Estimates, from a fitted model

Each compound, then its ML-estimated electrical resistivity [μΩ cm]
BPtGe = 81
LaB = 69
CsRh2Se2 = 185
SnTe2 = 128
GdAg6 = 20.0
SrSc2Ge2 (I4/mmm) = 81